Estimates, from a fitted model

# ML-estimated Debye temperature θ_D [K]; ML-estimated thermal conductivity [W m⁻¹ K⁻¹]; ML-estimated volume per atom V₀ [Å³]; ML-estimated linear thermal expansion coefficient [10⁻⁶ K⁻¹]; ML-estimated bulk modulus [GPa]
HfNbCu = 284 24 17.32 8.6 140
Rb3Mn2Nb3O13 = 371 1.5 14.83 10.6 80
Ti6Ni16O7 = 398 4.1 10.79 11.9 200
NaRuPdAs2 = 228 12 18.20 20.1 56
YInCu4 = 321 2.4 15.48 15.3 110
EuPd0.97Lu0.03Sn = 196 9 23.7 15.8 68
MgRu3C = 373 16 12.61 7.7 220
InNi2PC (space group Cmcm) = 361 24 12.58 11.0 150
HgRh6S10 = 326 4.5 16.44 8.5 140
Re4Si3Mo = 349 15 13.72 7.5 270
Ca2MnAlAsO3 = 416 3.3 14.21 13.0 100
CeTlCu4 (space group F-43m) = 247 1.7 16.61 15.4 100
Be3Ga3P5 = 520 13 16.55 7.2 90
Ce2Ga7 = 286 16 20.4 16.2 80
Pb0.9Sn0.1S0.65Te0.35 = 186 0.70 28.6 20.6 46
P2S3 = 226 2.9 23.1 25.5 14
Ca2Ge3Ni = 321 15 21.1 15.2 60
Ga2Cr = 330 12 14.82 19.6 90
Fe0.88Ni0.12 (space group Fm-3m) = 424 60 11.95 11.3 150
CaP3 = 366 3.5 20.1 10.8 53
Eu2CaH4Mo2O12 = 364 2.3 12.18 9.6 76
Pt0.32Ti0.68Cd3 = 216 13 19.71 18.0 90
Gd2BSbO7 = 467 2.1 11.95 7.3 170
Bi4HgS8 = 181 0.64 24.9 14.5 41